| compound | symmetry | case | functional | result |
|---|---|---|---|---|
| monoclinic Au2CdF8 | P2_1/c, No. 14 | temperature: 300 K | ML-r2SCAN meta-GGA | lattice thermal conductivity 1.22 W/(m K) |
| rhombohedral Tb(HCO2)3 | R3m, No. 160 | - | ML-r2SCAN meta-GGA | ionic permittivity 4.10 |
| orthorhombic In2BaTe2S2 | Pmm2, No. 25 | temperature: 300 K | ML-r²SCAN+rVV10 | lattice thermal conductivity (c) 1.31 W/(m K) |
| monoclinic NbBZn11 | C2/m, No. 12 | - | ML-r2SCAN meta-GGA | highest plasma frequency 4.45 eV |
| triclinic KMnC2O6 | P-1, No. 2 | - | ML-r²SCAN+U | vibrational free energy (600 K) 1 meV/atom |
| Cs2KYBi2 | Ibam | - | ML-HSE06 hybrid DFT | predicted least direct gap with spin-orbit coupling 1.16 eV |
| cubic Sr3AlP6Ru3Pt2 | Fm-3m, No. 225 | - | ML-r2SCAN meta-GGA | log moment slope with log volume 2.80 |
| rhombohedral BaB2O4 | R3c, No. 161 | - | ML-r2SCAN meta-GGA | elastic constant (C33) 55 GPa |
| monoclinic AlGaY2O6 | P2_1/c, No. 14 | - | ML-r2SCAN meta-GGA | isochoric specific heat at 298 K 0.506 J/(g K) |
| monoclinic Y6NSe3S2 | C2/m, No. 12 | - | ML-r2SCAN meta-GGA | Young's modulus 141 GPa |
| Lu5Y11O24 | P1 | - | ML-r2SCAN meta-GGA | predicted least direct gap 4.44 eV |
| orthorhombic Ga2LaSc | Cmcm, No. 63 | (010) surface | ML-r2SCAN meta-GGA | tensile surface stress averaged over directions 1.02 N/m |
| monoclinic BaMnF6 | P2_1/c, No. 14 | - | ML-r²SCAN+rVV10 | largest atomic moment 2.41 μB |
| orthorhombic In2ZnSr | Cmcm, No. 63 | - | ML-r2SCAN meta-GGA | universal anisotropy index 0.63 |
| triclinic C12H32Na2Cl8N2O6 | P-1, No. 2 | - | ML-r²SCAN+rVV10 shifted to the HSE06 gap | refractive index at long wavelengths 1.587 |
| orthorhombic BiNbTe4 | Cmc2_1, No. 36 | - | ML-r²SCAN+rVV10 | states at Fermi level 0.194 per eV per atom |
| hexagonal MnCaH9 | P6_3/mmc, No. 194 | - | ML-r²SCAN shifted to the HSE06 gap | refractive index at 589 nm (across c) 2.07 |
| monoclinic Te6Si5 | C2/m, No. 12 | - | ML-r2SCAN meta-GGA | vibrational free energy (100 K) 22.8 meV/atom |
| monoclinic Ti2NiAs2Pd | Cm, No. 8 | - | ML-r2SCAN meta-GGA | vibrational free energy (100 K) 31.8 meV/atom |
| tetragonal ZnAgLa4 | P4/mmm, No. 123 | - | ML-r2SCAN meta-GGA | Young's modulus 52 GPa |
| Im-3m Na(100) on I-42d CuBSe2(101) | - | - | ML-r²SCAN+rVV10 | shortest distance across 2.64 Å |
| trigonal GaTi3CN | P-3m1, No. 164 | - | ML-r2SCAN meta-GGA | interband ε2 (1.5 eV) 26.7 |
| Zn12H8Cl2N4Ni | P21/c | - | ML-r²SCAN+rVV10 | distance to the next conduction band of its spin 0.19 eV |
| BaSr5B2O9 | Pmm2 | - | ML-r2SCAN meta-GGA | vibrational free energy (1000 K) -248 meV/atom |